Machine-learning estimates, not calculations

Calculations on Cu on Ga's site next to Sc on Ga's site in zinc-blende GaAs [F-43m] with ML-predicted HSE06 yield a pairing energy (> 0 is attractive) for (Cu(Ga)-Sc(Ga))^× formed from Cu(Ga)^× + Sc(Ga)^× of 0.05 eV.

With ML-predicted HSE06, we obtain for a pair made of an O vacancy defect and a Na interstitial defect in α-quartz silica [P3221] a pairing energy (> 0 is attractive) for (Vac(O)-Na(i))′ formed from Vac(O)^× + Na(i)′ of 0.97 eV.

With ML-estimated HSE06, we obtain for a pair made of an In-for-B substitution and an O-for-N substitution in boron nitride [F-43m] a pairing energy (> 0 is attractive) for Fermi energy at the valence band edge of 0.61 eV.

Calculations on a pair made of Pd at a substitutional site and Zn at a substitutional site in silicon-I with surrogate HSE06 yield a pairing energy (> 0 is attractive) for Fermi energy at mid-gap of 1.72 eV.

With ML-estimated HSE06, we obtain for a pair made of a Be-for-Ga substitution and a Zn-for-Ga substitution in CuAu-I ordered InGaAs2 [P-4m2] (long-range-ordered alloy) a pairing energy (> 0 is attractive) for (Be(Ga)-Zn(Ga))′′ formed from Be(Ga)′ + Zn(Ga)′ of -0.29 eV.

Calculations on a pair made of a Sr-for-In substitution and a Cr interstitial defect in IGZO [P2/m] (long-range-ordered alloy) with estimated HSE06 yield a pairing energy (> 0 is attractive) for Fermi energy at the valence band edge of 1.06 eV.

With ML-estimated HSE06, we obtain for a pair made of a C-for-N substitution and a Sr-for-Si substitution in sinoite (disilicon dinitride oxide) a pairing energy (> 0 is attractive) for Fermi energy at the conduction band edge of -1.81 eV.

With estimated HSE06, we obtain for a pair made of a Nb-for-Al substitution and a H interstitial defect in θ-alumina [C2/m] a pairing energy (> 0 is attractive) for neutral pair from neutral constituents of 2.83 eV.

With ML-estimated HSE06, we obtain for a pair made of a Si-for-Sn substitution and a H interstitial defect in rutile tin dioxide a pairing energy (> 0 is attractive) for Fermi energy at the conduction band edge of 0.49 eV.

With surrogate HSE06, we obtain for Mg on Si's site next to Si on O's site in HfSiO4 [I41/amd] a pairing energy (> 0 is attractive) for (Mg(Si)-Si(O))^•••• formed from Mg(Si)′′ + Si(O)^•••••• of 5.89 eV.

With surrogate HSE06, we obtain for a pair made of a Li-for-Hf substitution and a Si-for-Hf substitution in monoclinic hafnium oxide a pairing energy (> 0 is attractive) for neutral pair from neutral constituents of 1.25 eV.

Calculations on a pair made of a W-for-Zn substitution and an O interstitial defect in cubic zinc sulfide with ML-estimated HSE06 yield a pairing energy (> 0 is attractive) for (W(Zn)-O(i))^× formed from W(Zn)^× + O(i)^× of 2.05 eV.

Calculations on a pair made of a P-for-O substitution and a Si-for-Ga substitution in β-gallium oxide with ML-estimated HSE06 yield a pairing energy (> 0 is attractive) for (P(O)-Si(Ga))^••••••• formed from P(O)^••••• + Si(Ga)^• + h⁺ of -1.5 eV.

With ML-estimated HSE06, we obtain for a pair made of a N-for-Si substitution and a Na interstitial defect in zinc-blende SiGe [F-43m] (long-range-ordered alloy) a pairing energy (> 0 is attractive) for neutral pair from neutral constituents of 1.29 eV.

Calculations on a pair made of a Hf-for-Be substitution and a Cu interstitial defect in bromellite (beryllium oxide) with estimated HSE06 yield a pairing energy (> 0 is attractive) for (Hf(Be)-Cu(i))^••• formed from Hf(Be)^•• + Cu(i)^• of -1.08 eV.

Calculations on a pair made of an Y-for-Al substitution and a La vacancy defect in rhombohedral lanthanum aluminate [R-3c] with ML-predicted HSE06 yield a pairing energy (> 0 is attractive) for (Y(Al)-Vac(La))′ formed from Y(Al)^× + Vac(La)′ of 1.04 eV.